Values estimated by a neural network for real and hypothetical materials

crystal; space group; system; theory; remark; result
Cu6B7Te9Se3S; P21/c; B vacancy; ML-r2SCAN with HSE06 band edges; further charges may be stable; transition level ε(0/+) measured from the VBM 0.1 eV
Cu2MgSc2; P4/mbm; (100)-oriented surface; ML-r2SCAN meta-GGA; -; surface energy 1.4 J m-2
Y2AlSi2; Cmmm; -; ML-HSE06 hybrid DFT; -; estimated band-gap energy 0.0 eV
SrHf in contact with HfO2; -; -; ML-r2SCAN meta-GGA; "a learned potential made the glass; this method failed a lab check"; eWF 3.3 eV
amorphous Si0.54Y0.28Sc0.18O1.64N0.09; -; -; ML-r2SCAN meta-GGA; a learned potential made the glass; E_form -3.2 eV atom⁻¹
Pnma BaCO3(001) on P-3m1 Ge2Sb2Te5(0001); -; -; ML-r2SCAN+rVV10; this method failed a lab check; ideal work of separation 0.3 J m-2
Mn3Pd5; P4/mmm; -; ML-r2SCAN meta-GGA; -; shear modulus μ 64 GPa
BaFe7MnO24Sr7; R3m; -; ML-r2SCAN+U; without LO-TO splitting; top zone-centre optical mode 675 cm⁻¹